Estimated by a model fitted to DFT

formula & symmetry & system & method & result \\
\hline
monoclinic Ga2O3 & - & complex of interstitial K and Ti occupying one Ga site at nearest-neighbour separation & surrogate HSE06 & binding energy (positive if they attract) (Ti_Ga(0) + K_i(+1) → Ti_Ga–K_i(+1)) 0.07 eV \\
wurtzite GaN & - & nearest-neighbor pair of Li in place of one Ga atom and Hf in place of one Ga atom & ML-predicted HSE06 & pair binding energy at total charge -1 1.19 eV \\
α-quartz SiO2 & - & nearest-neighbour pair of one Cu atom in an interstitial position and a single Si atom replacing O & estimated HSE06 & association energy for Si_O(-1) + Cu_i(+1) → Si_O–Cu_i(0) 3.11 eV \\
tetragonal SnO & - & single Re atom replacing Sn immediately neighbouring the Cr_i defect & estimated HSE06 & binding energy for E_F pinned at mid-gap 0.13 eV \\
θ-Al2O3 & - & Y at a site normally held by Al next to one Ag atom in place of a host Al atom & estimated HSE06 & binding energy of the pair in charge state -2 0.17 eV \\
m-ZrO2 & - & O_Zr-H_i pair & surrogate HSE06 & E_B (neutral) 2.99 eV \\
sinoite (Si2N2O) & - & Cr_i defect immediately neighbouring substitutional N on the O site & surrogate HSE06 & charge-conserving binding energy for N_O(-1) + Cr_i(0) → N_O–Cr_i(-1) 0.51 eV \\
HfZrO4 & Pc & single F interstitial adjacent to Lu substituting for Zr, an ordered alloy & surrogate HSE06 & binding energy with pair and constituents neutral 0.87 eV \\
diamond cubic Si & Fd-3m & Ag on Si's site next to Bi on Si's site & ML-predicted HSE06 & complex binding energy, Ag_Si(-1) + Bi_Si(+1) → Ag_Si–Bi_Si(0) 0.84 eV \\
zinc-blende ZnS & - & Sc at a Zn site next to Ta in place of one Zn atom & ML-estimated HSE06 & complex binding energy, Sc_Zn(+1) + Ta_Zn(+1) → Sc_Zn–Ta_Zn(+2) -0.27 eV \\
fluorite CaF2 & - & extra, interstitial oxygen atom beside a V_F vacancy & ML-predicted HSE06 & charge-neutral pair binding energy 4.9 eV \\
C & Fd-3m & first-neighbour pair formed by Ge on the C sublattice and the F-on-C substitution & estimated HSE06 & binding energy of the pair in charge state 0 2.65 eV \\
4H-SiC & - & 1NN complex of Al occupying one Si site with one Co atom in an interstitial position & ML-predicted HSE06 & binding energy in the neutral charge state 3.14 eV \\
cubic Y2O3 & - & complex of Cl on the O sublattice and an interstitial H atom at nearest-neighbour separation & surrogate HSE06 & stabilization energy of the pair in Cl_O(-1) + H_i(-1) → Cl_O–H_i(-2) -0.02 eV \\
CuAu-type InGaAs2 & - & nearest-neighbor pair of substitutional tantalum on the indium sublattice and oxygen substituting for arsenic, an ordered alloy & surrogate HSE06 & complex binding energy for total charge +1 0.48 eV \\
zircon, ZrSiO4 & - & complex of Ge at a Zr site and an extra, interstitial H atom & estimated HSE06 & binding energy in the neutral charge state 1.97 eV \\
zinc-blende ZnTe & - & Y_Zn-Li_i complex & ML-HSE06 & binding energy (positive if they attract) (Fermi level at the conduction band's bottom) 0.61 eV \\
bulk 2H-WSe2 & - & complex of a Se vacancy and a Be_i interstitial & ML-HSE06 & E_B (neutral) 2.21 eV \\
molybdenite (MoS2) & P63/mmc & Sn on the Mo sublattice paired with the La-on-Mo substitution at nearest-neighbour distance & ML-HSE06 & reaction energy gain for La_Mo(-1) + Sn_Mo(-2) → La_Mo–Sn_Mo(-3) -0.61 eV \\
β-Si3N4 & - & substitutional Li on the Si site with the V_Si defect as its nearest neighbour & ML-HSE06 & complex binding energy for total charge -7 -3.28 eV \\
zinc-blende BAs & - & vacancy left by a missing B atom with a single Nb atom replacing B as its nearest neighbour & surrogate HSE06 & binding energy (positive if they attract) (Nb_B(+1) + v_B(0) → Nb_B–v_B(+1)) 1.58 eV \\
antiferrodistortive SrTiO3 & - & Hf_Sr substitution paired with a C atom at an interstitial site & ML-predicted HSE06 & binding energy of the neutral pair 1.44 eV \\
zinc-blende GaAs & - & Si at a site normally held by Ga and a single Cl atom replacing As on neighbouring sites & surrogate HSE06 & energy lowering upon pairing, Cl_As(0) + Si_Ga(+1) → Cl_As–Si_Ga(+1) 0.35 eV \\
crystalline InGaZnO4, with Ga and Zn ordered in rows & - & Be substituting for Ga paired with substitutional Y on the In sublattice & ML-predicted HSE06 & E_B (neutral) 0.1 eV \\
hafnon, HfSiO4 & - & Ga on the Si sublattice paired with one Fe atom in an interstitial position at nearest-neighbour distance & ML-predicted HSE06 & binding energy of the pair in charge state +1 1.39 eV \\
polar orthorhombic HfO2 & - & Lu_Hf-K_i complex & ML-predicted HSE06 & binding energy with the Fermi level at the conduction band's bottom 0.13 eV \\
zinc-blende GaSb & F-43m & nearest-neighbor pair of a Fe_i interstitial and an In atom occupying a Ga site & estimated HSE06 & binding energy evaluated at the valence band's top 0.03 eV \\
zinc-blende InP & F-43m & interstitial carbon beside a strontium atom occupying an indium site & estimated HSE06 & neutral binding energy 1.48 eV \\
anatase TiO2 & - & Al_Ti-B_Ti pair & estimated HSE06 & complex binding energy, Al_Ti(0) + B_Ti(+1) → Al_Ti–B_Ti(+1) 1.01 eV \\
rhombohedral LaAlO3 & - & B_La-Ta_Al complex & ML-predicted HSE06 & complex binding energy, B_La(-3) + Ta_Al(0) → B_La–Ta_Al(-3) 1.91 eV \\
wurtzite AlN & P63mc & single Cl interstitial in the first coordination shell of Hf on the Al sublattice & ML-predicted HSE06 & binding energy (positive if they attract) (Hf_Al(+1) + Cl_i(-1) → Hf_Al–Cl_i(0)) 1.33 eV \\
fluorite CeO2 & - & Cl on O's site next to Ta on Ce's site & estimated HSE06 & complex binding energy, Cl_O(+1) + Ta_Ce(+1) → Cl_O–Ta_Ce(+2) 0.46 eV \\